# Neural-network predictions for known or invented materials

1. NbSe₂(0001) [P6₃/mmc] on CaO(100) [Fm-3m]: ML-r²SCAN+rVV10 with HSE06 band edges (remark: this method failed a lab check) E_F − E_v at the interface 0.83 eV
2. Cu₄Fe₄Ga₄VTi₃ in P-6m2, #187: ML-r2SCAN unscreened plasma energy (minimum over polarisation directions) 1.80 eV